We used a machine-learned model to estimate what the named method would give for every value below; these are not calculations or measurements. Some random noise has been added.

The table lists the ML-estimated r2SCAN interface segregation energy (referenced to the dopant inside the semiconductor, negative if the best interface site attracts it) for an extra Cr atom between lattice sites at the plane of contact between ZrGe (FeB type) and Ge(110) (remark: an idealized interface) as -3.0 eV.
As for a complex of a Cr interstitial and a Pt interstitial in zinc blende SiGe (ordered alloy), the binding energy Eb (neutral defects, energy released on pairing) with ML-estimated HSE06 comes out at 1.2 eV.
As for S at an interstitial site sitting between the Pt film and the Si(001) surface (remark: an idealized interface), the dopant segregation energy with ML-estimated r2SCAN comes out at about -2.5 eV.
In this work, the binding energy E$_{b}$ for neutral defects (positive = bound) for the complex formed by a Sr atom occupying a Sc lattice site and a vacancy on the O sublattice in cubic scandium(III) oxide at the ML-estimated HSE06 level is about 4.31 eV.
Next is an Au–O defect pair (Au(Ga)–O(As)) in zinc-blende gallium arsenide, where ML-estimated HSE06 puts the pairing energy (isolated defects minus complex) for neutral pair from neutral constituents at 1.71 eV.
For the defect binding energy (pair and separate parts all uncharged, positive means bound) for a complex of a single Ru adatom and Na occupying one Mo site at nearest-neighbour separation in 1L-MoSe$_2$, the ML-estimated HSE06 value is 2.29 eV.
For 1L-MoSe$_2$ containing S at a site normally held by Se and substitutional Ba on the Mo site as nearest neighbours, ML-estimated HSE06 gives the pair binding energy (neutral charge states, negative if unbound) as about 0.2 eV.
When TiN(001) on Si-terminated A15-structured V$_3$Si(111) with Cl impurities at 4.4e14 cm⁻² trapped beneath the film (remark: not checked against measurements) is treated with ML-estimated r2SCAN, the relaxed interfacial work of separation is 0.1 J m⁻².
The pairing energy (neutral defects, isolated defects minus complex) obtained with ML-estimated HSE06 for the Mo_Si–Hf_i pair in diamond cubic silicon (Fd-3m, No. 227) is 2.7 eV.
Applied to Pb(111) deposited over 4.0e14 H atoms per square centimetre on B-terminated aluminium diboride-structured TaB$_2$(0001) (remark: this method has passed no lab check, and failed one on pairs that react), ML-estimated r²SCAN+rVV10 gives the relaxed separation work as about 0.91 J m⁻².
In the case of Pd on Ge's site next to interstitial Nb in diamond-cubic Ge (Fd-3m), the pairing energy for neutral defects (> 0 is attractive) from ML-estimated HSE06 is 2.01 eV.
